Surrogate-model predictions

Crystal  Space group  System  Method  Migration barrier [eV]
ZnO  P63mc  Cu migration by the interstitial mechanism, wurtzite, charge +2  ML-estimated DFT-HSE06  0.55
4H-carborundum  -  interstitial P (P_i) diffusion, +5 charge state  ML-predicted DFT-r2SCAN  3.2
TiO2  P42/mnm  F migration by the vacancy mechanism, rutile, on O's site, paired with a vacancy of O, charge +1  ML-estimated DFT-HSE06  1.99
rutile tin(IV) oxide  -  interstitial Fe (Fe_i) diffusion, +2 charge state  ML-DFT-HSE06  0.51
zinc-blende ZnTe  -  diffusion of Zn-site Ti via Zn vacancies, -2 charge state  estimated DFT-r2SCAN  1.37
bixbyite scandium sesquioxide  -  interstitial La (La_i) diffusion, +3 charge state  ML-DFT-r2SCAN  2.22
monoclinic hafnium(IV) oxide  -  diffusion of O-site Si via O vacancies, neutral  estimated DFT-r2SCAN  2.9
diamond-cubic elemental silicon  -  diffusion of Si-site Fe via Si vacancies, +1 charge state  ML-DFT-r2SCAN  1.33